Machine-learning estimates, not calculations

According to estimated r2SCAN+rVV10, Im-3m Mo(100) on Im-3m Ta(100) has a work per unit area to separate the interface into two free surfaces of 5.4 J m-2. At the estimated r2SCAN+rVV10 level, the tantalum nitride (10$\bar{1}$0) (P$\bar{6}$m2)/cubic carbon (111) interface (remark: this method failed a lab check: work of separation) shows a work per unit area to separate the interface into two free surfaces of 3.1 J m-2. At the estimated r2SCAN+rVV10 level, Rh(001) on B-ended MgB2(10−14) (aluminium diboride structure) (remark: this method has passed no lab check, and failed one on pairs that react) shows a reversible work per unit area to separate the interface into two free surfaces of 4.4 J m-2. According to estimated r2SCAN+rVV10, the orthorhombic tungsten diphosphide (010)/tetragonal tantalum phosphide (103) interface has a work per unit area to separate the interface into two free surfaces of 1.9 J m-2. At the estimated r2SCAN+rVV10 level, the cubic Nb$_{3}$Pt (110)/tetragonal Ir$_{3}$Si (110) interface shows a work per unit area to separate the interface into two free surfaces of 6.2 J m-2. According to estimated r2SCAN+rVV10, Pmmn RuB2(001) on I4/mcm KInTe2(211) (remark: this method failed a lab check: work of separation) has a work per unit area to separate the interface into two free surfaces of 1.7 J m-2. At the estimated r2SCAN+rVV10 level, the cubic scandium monoselenide (100)/hexagonal vanadium aluminum carbide (0001) interface shows a work per unit area to separate the interface into two free surfaces of 2.5 J m-2. According to estimated r2SCAN+rVV10, the cubic strontium titanate (110)/cubic mercuric fluoride (110) interface has a work per unit area to separate the interface into two free surfaces of 2.2 J m-2. At the estimated r2SCAN+rVV10 level, C2/m Ni3Sn4(100) on Fm-3m HoAs(100) shows a work per unit area to separate the interface into two free surfaces of 1.8 J m-2. At the estimated r2SCAN+rVV10 level, C2/c NdNbO4(010) on P63/mmc MoTe2(0001) shows a work per unit area to separate the interface into two free surfaces of 0.3 J m-2. At the estimated r2SCAN+rVV10 level, the barium (110)/dimolybdenum nitride (001) interface (remark: this method has passed no lab check, and failed one on pairs that react) shows a reversible work per unit area to separate the interface into two free surfaces of 1.6 J m-2. At the estimated r2SCAN+rVV10 level, Pm-3m CuAu3(110) on P4/mbm V3B2(100) shows a work per unit area to separate the interface into two free surfaces of 4 J m-2. According to estimated r2SCAN+rVV10, the hexagonal hafnium (10$\bar{1}$1)/cubic TmAu (110) interface has a work per unit area to separate the interface into two free surfaces of 2.9 J m-2. At the estimated r2SCAN+rVV10 level, the cubic Co$_{2}$FeAl (110)/tetragonal copper indium sulfide (101) interface (remark: this method failed a lab check: work of separation) shows a work per unit area to separate the interface into two free surfaces of 1.8 J m-2. At the estimated r2SCAN+rVV10 level, P63/mmc Ti2GaC(0001) on I4/mmm KrF2(101) (remark: this method failed a lab check: work of separation) shows a work per unit area to separate the interface into two free surfaces of 9.6 J m-2. According to estimated r2SCAN+rVV10, Pm-3m SrHg(100) on P4/nmm LaCuOSe(102) (remark: this method failed a lab check: work of separation) has a work per unit area to separate the interface into two free surfaces of 1.1 J m-2. At the estimated r2SCAN+rVV10 level, I41md NbP(101) on R-3m PtCoO2(01-12) shows a work per unit area to separate the interface into two free surfaces of 2.9 J m-2. At the estimated r2SCAN+rVV10 level, the cubic Nb$_{3}$Te (100)/tetragonal Hf$_{3}$Ge$_{2}$ (100) interface shows a work per unit area to separate the interface into two free surfaces of 4 J m-2. At the estimated r2SCAN+rVV10 level, Fm-3m ZrN(100) on P63/mmc Nb4AlC3(0001) shows a work per unit area to separate the interface into two free surfaces of 2.4 J m-2. According to estimated r2SCAN+rVV10, the cubic YIr$_{2}$ (110)/cubic SrN$_{2}$O$_{6}$ (110) interface (remark: this method failed a lab check: work of separation) has a work per unit area to separate the interface into two free surfaces of 1.7 J m-2. According to estimated r2SCAN+rVV10, the hexagonal niobium nitride (10$\bar{1}$2)/cubic carbon (100) interface (remark: this method failed a lab check: work of separation) has a work per unit area to separate the interface into two free surfaces of 5.9 J m-2. At the estimated r2SCAN+rVV10 level, Ga(010) on BaO-ended BaZrO3(001) (cubic perovskite structure) (remark: this method failed a lab check: a work of adhesion's change between two substrates) shows a reversible work per unit area to separate the interface into two free surfaces of 0.8 J m-2. According to estimated r2SCAN+rVV10, P63/mmc Tb(10-10) on Fm-3m TaC(100) has a work per unit area to separate the interface into two free surfaces of 2.7 J m-2. At the estimated r2SCAN+rVV10 level, the orthorhombic tantalum iridium telluride (001)/orthorhombic Cu$_{3}$AsS$_{4}$ (010) interface (remark: this method failed a lab check: work of separation) shows a work per unit area to separate the interface into two free surfaces of 0.4 J m-2. According to estimated r2SCAN+rVV10, the trigonal germanium dioxide (10$\bar{1}$0)/cubic SiGe (110) interface has a work per unit area to separate the interface into two free surfaces of 2.6 J m-2. According to estimated r2SCAN+rVV10, the tetragonal cobalt distannide (100)/cubic zirconia (111) interface (remark: this method failed a lab check: work of separation) has a work per unit area to separate the interface into two free surfaces of 0.5 J m-2. At the estimated r2SCAN+rVV10 level, the cubic nickel disilicide (110)/orthorhombic molybdenum trioxide (100) interface (remark: this method failed a lab check: work of separation) shows a work per unit area to separate the interface into two free surfaces of 1.5 J m-2. At the estimated r2SCAN+rVV10 level, P63mc PbI2(0001) on Fd-3m Ge(110) shows a work per unit area to separate the interface into two free surfaces of 0.3 J m-2. At the estimated r2SCAN+rVV10 level, the hexagonal magnesium (0001)/cubic TbHg (100) interface shows a work per unit area to separate the interface into two free surfaces of 1.7 J m-2. According to estimated r2SCAN+rVV10, the orthorhombic barium iodide (100)/rhombohedral RbLaO$_{2}$ (10$\bar{1}$4) interface has a work per unit area to separate the interface into two free surfaces of 0.3 J m-2. According to estimated r2SCAN+rVV10, the rhombohedral bismuth (01$\bar{1}$2)/tetragonal zinc antimonate (100) interface (remark: this method failed a lab check: work of separation) has a work per unit area to separate the interface into two free surfaces of 0.7 J m-2. At the estimated r2SCAN+rVV10 level, the hexagonal tungsten mononitride (0001)/tetragonal trinickel phosphide (110) interface shows a work per unit area to separate the interface into two free surfaces of 4.3 J m-2.